Machine-learning estimates, not calculations

{"formula": "Mo(110) on Sr2NI(0001)", "xc": "ML-predicted r²SCAN+rVV10", "remark": "this method failed a lab check: work of separation", "ideal work of separation [J/m^2]": 0.6}
{"formula": "TaNi3(010) on Na3OCl(110)", "xc": "ML-predicted r²SCAN+rVV10", "remark": "this method failed a lab check: work of separation", "ideal work of separation [J/m^2]": 1.5}
{"formula": "P42/mnm Ti2N(110) on R-3m Ba3Nb2O8(0001)", "xc": "ML-predicted r²SCAN+rVV10", "remark": "this method failed a lab check: work of separation", "ideal work of separation [J/m^2]": 1.2}
{"formula": "RuAl(110) on MoSi2(110) (molybdenum disilicide structure)", "xc": "ML-predicted r²SCAN+rVV10", "remark": "this method has passed no lab check, and failed one on pairs that react", "ideal work of separation [J/m^2]": 4.5}
{"formula": "Sn(110) on Ta(111)", "xc": "ML-predicted r²SCAN+rVV10", "ideal work of separation [J/m^2]": 3.4}
{"formula": "TiAl(101) on Ga2O3(010) (β-gallia structure)", "xc": "ML-predicted r²SCAN+rVV10", "remark": "this method failed a lab check: a work of adhesion's change between two substrates", "ideal work of separation [J/m^2]": 3.1}
{"formula": "Fe(110) on HfO2(101) (tetragonal zirconia type)", "xc": "ML-predicted r²SCAN+rVV10", "remark": "this method failed a lab check: a work of adhesion's change between two substrates", "ideal work of separation [J/m^2]": 1.8}
{"formula": "Cu3Al(100) on GaBO3(10-11)", "xc": "ML-predicted r²SCAN+rVV10", "remark": "this method failed a lab check: work of separation", "ideal work of separation [J/m^2]": 1.3}
{"formula": "PtSi(101) on Co2Si(101)", "xc": "ML-predicted r²SCAN+rVV10", "ideal work of separation [J/m^2]": 4.3}
{"formula": "Hf(0001) on YCu5(11-21)", "xc": "ML-predicted r²SCAN+rVV10", "ideal work of separation [J/m^2]": 3.5}
{"formula": "P63/mmc Ti2AlC(0001) on P63/mmc Tl(10-11)", "xc": "ML-predicted r²SCAN+rVV10", "ideal work of separation [J/m^2]": 2.4}
{"formula": "V3Sn(100) on Sr2Ge(100)", "xc": "ML-predicted r²SCAN+rVV10", "remark": "this method failed a lab check: work of separation", "ideal work of separation [J/m^2]": 1.7}
{"formula": "V3Si(111) on Sn(100)", "xc": "ML-predicted r²SCAN+rVV10", "ideal work of separation [J/m^2]": 2.9}
{"formula": "Fm-3m YB12(111) on P63/mmc MoSe2(0001)", "xc": "ML-predicted r²SCAN+rVV10", "remark": "this method failed a lab check: work of separation", "ideal work of separation [J/m^2]": 0.4}
{"formula": "Pt(110) on TiGa3(001)", "xc": "ML-predicted r²SCAN+rVV10", "ideal work of separation [J/m^2]": 4.9}
{"formula": "Hf2N2S(0001) on V2O5(001)", "xc": "ML-predicted r²SCAN+rVV10", "ideal work of separation [J/m^2]": 0.8}
{"formula": "C2/m CuAl(11-2) on P-4m2 CdZnTe2(112) [zincblende (110)]", "xc": "ML-predicted r²SCAN+rVV10", "remark": "this method failed a lab check: work of separation", "ideal work of separation [J/m^2]": 1}
{"formula": "P21/m Ir4Si5(001) on Pnma PdGe(011)", "xc": "ML-predicted r²SCAN+rVV10", "ideal work of separation [J/m^2]": 2.9}
{"formula": "P42/mnm TaO2(110) on Fm-3m Xe(111)", "xc": "ML-predicted r²SCAN+rVV10", "remark": "this method failed a lab check: work of separation", "ideal work of separation [J/m^2]": 0.3}
{"formula": "RuAl(110) on δ-MoN-type MoN(10−11)", "xc": "ML-predicted r²SCAN+rVV10", "remark": "this method has passed no lab check, and failed one on pairs that react", "ideal work of separation [J/m^2]": 3.8}
{"formula": "Fm-3m ScSb(100) on P42/mnm CoGa3(001)", "xc": "ML-predicted r²SCAN+rVV10", "ideal work of separation [J/m^2]": 1.9}
{"formula": "ScAs(100) on YScO3(001)", "xc": "ML-predicted r²SCAN+rVV10", "remark": "this method failed a lab check: work of separation", "ideal work of separation [J/m^2]": 1.4}
{"formula": "ZrSiS(001) on δ-NbN(100)", "xc": "ML-predicted r²SCAN+rVV10", "ideal work of separation [J/m^2]": 1.2}
{"formula": "PtS(100) on GaGeTe(0001)", "xc": "ML-predicted r²SCAN+rVV10", "ideal work of separation [J/m^2]": 0.7}
{"formula": "FeP2(010) on PbBr2(001)", "xc": "ML-predicted r²SCAN+rVV10", "ideal work of separation [J/m^2]": 0.3}
{"formula": "Ta2Si(211) on Hf3Si2(100)", "xc": "ML-predicted r²SCAN+rVV10", "ideal work of separation [J/m^2]": 3.8}
{"formula": "MoB2(10-14) on NiB(110)", "xc": "ML-predicted r²SCAN+rVV10", "ideal work of separation [J/m^2]": 4.1}
{"formula": "Ta3AlC2(0001) on YH2(111)", "xc": "ML-predicted r²SCAN+rVV10", "ideal work of separation [J/m^2]": 2.4}
{"formula": "NdSb(100) on LaBr3(11-20)", "xc": "ML-predicted r²SCAN+rVV10", "remark": "this method failed a lab check: work of separation", "ideal work of separation [J/m^2]": 0.4}
{"formula": "Sr4P2O(001) on La2Sn2O7(100)", "xc": "ML-predicted r²SCAN+rVV10", "ideal work of separation [J/m^2]": 2.6}
{"formula": "NbP(101) on hexagonal C(0001)", "xc": "ML-predicted r²SCAN+rVV10", "ideal work of separation [J/m^2]": 0.4}
{"formula": "Au(001) on Hf-ended SrHfO3(010) (orthorhombic perovskite structure)", "xc": "ML-predicted r²SCAN+rVV10", "remark": "this method failed a lab check: a work of adhesion's change between two substrates", "ideal work of separation [J/m^2]": 1.1}